Surrogate-model predictions

According to ML-estimated r2SCAN+rVV10, SiS₂(110) [Ibam] covered by Pd(100) [Fm3̄m] (remark: this method failed a lab check: work of separation) has a work of separation of 0.99 J/m². According to ML-estimated r2SCAN+rVV10, NaErS₂(0001) [R3̄m] covered by WN(101̄0) [P6̄m2] (remark: this method failed a lab check: work of separation) has a work of separation of 0.4 J/m². According to ML-estimated r2SCAN+rVV10, NdAlO₃(101̄4) [R3̄c] covered by Cu₃Au(110) [Pm3̄m] (remark: this method failed a lab check: work of separation) has a work of separation of 1.35 J/m². At the ML-estimated r2SCAN+rVV10 level, I41md NbP(103) on Pm-3m TiIr3(100) shows a work of separation of 4.47 J/m². At the ML-estimated r2SCAN+rVV10 level, AgBr(110) [Fm3̄m] covered by V₃B₂(201) [P4/mbm] (remark: this method failed a lab check: work of separation) shows a work of separation of 1.99 J/m². At the ML-estimated r2SCAN+rVV10 level, Ta(110) on a Hf-terminated orthorhombic perovskite-type SrHfO₃(010) substrate (remark: this method failed a lab check: a work of adhesion's change between two substrates) shows a work of separation of 2.02 J/m². According to ML-estimated r2SCAN+rVV10, Al₂O₃(100) [C2/m] covered by HfTe₂(0001) [P3̄m1] (remark: this method failed a lab check: work of separation) has a work of separation of 0.29 J/m². At the ML-estimated r2SCAN+rVV10 level, MgV₂O₆(001) [C2/m] covered by YCu₅(101̄0) [P6/mmm] (remark: this method failed a lab check: work of separation) shows a work of separation of 2.11 J/m². At the ML-estimated r2SCAN+rVV10 level, KMgH₃(110) [Pm3̄m] covered by ZrC(100) [Fm3̄m] (remark: this method failed a lab check: work of separation) shows a work of separation of 1.25 J/m². At the ML-estimated r2SCAN+rVV10 level, Fm-3m Ir(111) on I41md TaAs(103) shows a work of separation of 3.38 J/m². According to ML-estimated r2SCAN+rVV10, LuRh₂(100) [Fd3̄m] covered by NbAs(001) [I4₁md] has a work of separation of 4.05 J/m². According to ML-estimated r2SCAN+rVV10, InGaO₃(0001) [P6₃/mmc] covered by AlInN₂(100) [Pmc2₁] [wurtzite (11-20)] has a work of separation of 3.02 J/m². According to ML-estimated r2SCAN+rVV10, Pm-3n Cr3Si(111) on P63mc ZnO(10-10) (remark: this method failed a lab check: work of separation) has a work of separation of 3.07 J/m². According to ML-estimated r2SCAN+rVV10, Si₃Ge(110) [P4̄m2] [diamond structure (100)] covered by LuS(100) [Fm3̄m] (remark: this method failed a lab check: work of separation) has a work of separation of 1.95 J/m². At the ML-estimated r2SCAN+rVV10 level, YIr₂(110) [Fd3̄m] covered by TaN(101̄0) [P6̄2m] shows a work of separation of 4.06 J/m². At the ML-estimated r2SCAN+rVV10 level, Ti₂N(110) [P4₂/mnm] covered by PrH₂(111) [Fm3̄m] shows a work of separation of 2.11 J/m². According to ML-estimated r2SCAN+rVV10, BaS(100) [Fm3̄m] covered by YB₄(001) [P4/mbm] (remark: this method failed a lab check: work of separation) has a work of separation of 1.6 J/m². According to ML-estimated r2SCAN+rVV10, SrZn₂As₂(0001) [P3̄m1] covered by Zr₅Ge₃(0001) [P6₃/mcm] (remark: this method failed a lab check: work of separation) has a work of separation of 2.17 J/m². At the ML-estimated r2SCAN+rVV10 level, ZnIn₂Te₄(001) [I4̄] covered by PbZrO₃(001) [Pbam] shows a work of separation of 0.94 J/m². According to ML-estimated r2SCAN+rVV10, P-3m1 NiTe2(0001) on Pm-3m ScPt3(100) has a work of separation of 2.11 J/m². According to ML-estimated r2SCAN+rVV10, BaBiO₃(010) [C2/m] covered by TaB₂(101̄1) [P6/mmm] (remark: this method failed a lab check: work of separation) has a work of separation of 2.5 J/m². According to ML-estimated r2SCAN+rVV10, Sr(001) on a matlockite-type LaOCl(001) substrate (remark: this method failed a lab check: a work of adhesion's change between two substrates) has a work of separation of 0.36 J/m². At the ML-estimated r2SCAN+rVV10 level, Bi₂Se₃(0001) [R3̄m] covered by YGe(001) [Cmcm] (remark: this method failed a lab check: work of separation) shows a work of separation of 0.83 J/m². According to ML-estimated r2SCAN+rVV10, BeP₂(110) [C2/c] covered by HfMo₂(100) [Fd3̄m] (remark: this method failed a lab check: work of separation) has a work of separation of 3.59 J/m².